Machine-learning estimates, not calculations

| compound | symmetry | system | functional | migration barrier [eV] |
|---|---|---|---|---|
| Si2N2O | Cmc2_1, no. 36 | Ga(i) migration, orthorhombic, +3 charge state | surrogate r2SCAN | 0.75 |